Estimated by a model fitted to DFT

C1 Si1 (P63mc), vacancy-mediated Lu diffusion on the C sublattice, 4H, q = -2 by estimated hybrid DFT (HSE06) => migration barrier 4.46 eV